# A fitted model's guesses for known or invented materials

Within ML-DFT (r2SCAN), La3Tc3Te12Os3Pd4 (#14) is found to have an incompressibility of 75 GPa.